Values estimated by a neural network for materials that may not exist (not simulated directly):

Crystal, Functional, Remark, Schottky barrier to the conduction band [eV]
LaCuO2(01-12) contacted by Cr3C(011), ML-r2SCAN+rVV10 with HSE06 band edges, this method failed a lab check, 1.3
Rb2O(111) contacted by Nb3Pt(110), ML-r2SCAN+rVV10 with HSE06 band edges, this method failed a lab check, 0.5
TiO2(101) [P4_2/mnm] contacted by PdCu3(100), ML-r2SCAN+rVV10 with HSE06 band edges, this method failed a lab check, 0.6
Fm-3m PaAs(100) on P63/m Ba4Ta2O9(0001), ML-r2SCAN+rVV10 with HSE06 band edges, this method failed a lab check, 3.6